Surrogate-model predictions

Ir(001) on HfO2(001) (baddeleyite structure) | estimated r2SCAN+rVV10 (remark: this method failed a lab check: a work of adhesion's change between two substrates) | reversible work per unit area to separate the interface into two free surfaces 1.82 J/m^2
film of Re (0001) on AlInAs2 (100) [zincblende (110)] | estimated r2SCAN+rVV10 (remark: this method failed a lab check: work of separation) | work per unit area to separate the interface into two free surfaces 2.49 J/m^2
film of NiB (010) on TiC (100) | estimated r2SCAN+rVV10 | work per unit area to separate the interface into two free surfaces 2.58 J/m^2
Pm-3m ScPt(110) on C2/c GdNbO4(110) | estimated r2SCAN+rVV10 (remark: this method failed a lab check: work of separation) | work per unit area to separate the interface into two free surfaces 1.9 J/m^2
film of NbSe3 (001) on Ac (111) | estimated r2SCAN+rVV10 | work per unit area to separate the interface into two free surfaces 2.08 J/m^2
film of SrRuO3 (010) on ZrPtGe (100) | estimated r2SCAN+rVV10 | work per unit area to separate the interface into two free surfaces 5.46 J/m^2
film of Au (111) on Hf5Te4 (100) | estimated r2SCAN+rVV10 | work per unit area to separate the interface into two free surfaces 1.38 J/m^2
film of ScPd3 (100) on Pd20Te7 (11-20) | estimated r2SCAN+rVV10 | work per unit area to separate the interface into two free surfaces 3.14 J/m^2
Pm-3m LaMg(111) on C2/c Ta2O5(100) | estimated r2SCAN+rVV10 (remark: this method failed a lab check: work of separation) | work per unit area to separate the interface into two free surfaces 1.81 J/m^2
interface between Ca (001) and NbN (001) | estimated r2SCAN+rVV10 (remark: this method has passed no lab check, and failed one on pairs that react) | reversible work per unit area to separate the interface into two free surfaces 1.35 J/m^2
Rh(001) on Nb-ended Nb2AlC(0001) (211 MAX structure) | estimated r2SCAN+rVV10 (remark: this method has passed no lab check, and failed one on pairs that react) | reversible work per unit area to separate the interface into two free surfaces 6.5 J/m^2
film of Ni3B (001) on SiC (110) (F-43m) | estimated r2SCAN+rVV10 (remark: this method failed a lab check: work of separation) | work per unit area to separate the interface into two free surfaces 3.79 J/m^2
P63/mmc Mg(0001) on Im-3m Li(100) | estimated r2SCAN+rVV10 | work per unit area to separate the interface into two free surfaces 1.02 J/m^2
film of V2Se9 (110) on CaS (100) | estimated r2SCAN+rVV10 | work per unit area to separate the interface into two free surfaces 0.3 J/m^2
film of TaS2 (0001) on SnTe (100) | estimated r2SCAN+rVV10 (remark: this method failed a lab check: work of separation) | work per unit area to separate the interface into two free surfaces 0.61 J/m^2
film of GaSb (111)A on BaAl2O4 (0001) | estimated r2SCAN+rVV10 | work per unit area to separate the interface into two free surfaces 0.91 J/m^2